Estimated by a model fitted to DFT

When cubic TiRu(110) with a cubic LuRh2(110) overlayer is calculated with estimated r2SCAN+rVV10, the work of interfacial separation is 4.7 J/m2. When cubic Sr3BiN(110) with a hexagonal YSi2(10-11) overlayer is calculated with estimated r2SCAN+rVV10 (remark: this method failed a lab check: work of separation), the work of interfacial separation is 0.7 J/m2. We ran estimated r2SCAN+rVV10 on trigonal Co2AlSi2(01-11) with a cubic CoAl(100) overlayer and found that its work of interfacial separation is 5.9 J/m2. We ran estimated r2SCAN+rVV10 on Ag(111) on an YPO4(100) (zircon type) substrate (remark: this method failed a lab check: a work of adhesion's change between two substrates) and found that its work of separation (WoS) is 0.7 J/m2. When hexagonal Tm(0001) with a tetragonal TiGa3(101) overlayer is calculated with estimated r2SCAN+rVV10, the work of interfacial separation is 3.1 J/m2. We ran estimated r2SCAN+rVV10 on cubic ThGe(100) with a TaN(10-10) [P-62m] overlayer and found that its work of interfacial separation is 3.1 J/m2. We ran estimated r2SCAN+rVV10 on Rh(001) on N-ended Ti3AlN(111) (antiperovskite structure) (remark: this method has passed no lab check, and failed one on pairs that react) and found that its work of separation (WoS) is 4.7 J/m2. When P63/mmc Be(0001) on Pnma SrHfO3(010) is calculated with estimated r2SCAN+rVV10 (remark: this method failed a lab check: work of separation), the work of interfacial separation is 1.2 J/m2. When cubic Rh(110) with an orthorhombic Ta5B6(111) overlayer is calculated with estimated r2SCAN+rVV10, the work of interfacial separation is 5.1 J/m2. We ran estimated r2SCAN+rVV10 on P6/mmm BaAg5(10-10) on P63/mmc InGaO3(0001) (remark: this method failed a lab check: work of separation) and found that its work of interfacial separation is 1.7 J/m2. We ran estimated r2SCAN+rVV10 on Fm-3m GdSb(100) on P63/mmc Mg(10-10) and found that its work of interfacial separation is 1.3 J/m2. When orthorhombic Cu3Al(100) with an orthorhombic Pd2B(010) overlayer is calculated with estimated r2SCAN+rVV10, the work of interfacial separation is 2.6 J/m2.